Surrogate-model predictions

crystal & functional & work of separation [J/m²] \\
\hline
Ca2Al2O5(010)/TiNiSn(110) interface & ML-estimated r2SCAN+rVV10 & 1.96 \\
Ir2Si(010)/Hf(10-10) interface & ML-estimated r2SCAN+rVV10 & 5.06 \\